Crystal, Functional, VBO (film − the substrate) [eV]
tetragonal BiOCl(001) grown on tetragonal GeO2(100), ML-r2SCAN+rVV10 with HSE06 band edges, 1.1